Within ML-r2SCAN, the (100) surface plane of orthorhombic AsC₂Ho₄ [#63] is found to have an E_surf of 1.33 J/m2.